Estimates for ideal, clean interfaces

1. hexagonal Ti2InN (0001) on top of rhombohedral GeTe (11-20): ML-predicted r²SCAN+rVV10 (remark: this method failed a lab check: work of separation) W_sep 2.82 J/m2
2. P6/mmm HfB2(0001) on R-3c Ni3C(10-14): ML-predicted r²SCAN+rVV10 W_sep 5.19 J/m2
3. Fe (110)/Re-terminated ReB2 (0001) interface: ML-predicted r²SCAN+rVV10 (remark: this method has passed no lab check, and failed one on pairs that react) W_sep 5.41 J/m2
4. cubic InTe (100) on top of cubic ThN (111): ML-predicted r²SCAN+rVV10 W_sep 2.17 J/m2